Estimated by a model fitted to DFT

At the ML-HSE06 level, S at a site normally held by O paired with Nb on the Ga sublattice at nearest-neighbour distance in β-Ga2O3 (remark: shallow levels aren't counted) shows a +2/+1 level, VBM-referenced of 2.71 eV.

At the surrogate HSE06 level, a complex of substitutional Ag on the Zr sublattice and Ca in place of one Zr atom in monoclinic ZrO2 (remark: shallow levels aren't counted) shows a E(-3/-4) − E_VBM of 2.36 eV.

At the ML-predicted HSE06 level, the Cr_i defect paired with one B atom in place of a host Si atom at nearest-neighbour distance in 4H-SiC (remark: shallow levels aren't counted) shows a ε(+1/0) referenced to the valence band edge of 1.75 eV.

At the estimated HSE06 level, substitutional N on the O sublattice beside a Br_O substitution in α-Al2O3 (remark: shallow levels aren't counted) shows a location of ε(+2/+1) above the valence band edge of 1.24 eV.

At the ML-predicted HSE06 level, an interstitial Fe atom as a nearest neighbour of interstitial Be in HfZrO4 (Pc) (an ordered alloy) (remark: shallow levels aren't counted) shows a ε(-2/-4) referenced to the valence band edge of 5.49 eV.

At the ML-HSE06 level, interstitial Ga next to interstitial vanadium (V, which isn't a vacancy) in wurtzite GaN (P63mc) (remark: shallow levels aren't counted) shows a charge-state transition level (+/0) referenced to the VBM of 2.88 eV.